1. interface between ZrGa2 and InGaP2(110): ML-r2SCAN with HSE06 band edges (remark: this method failed a lab check) electron barrier 0.71 eV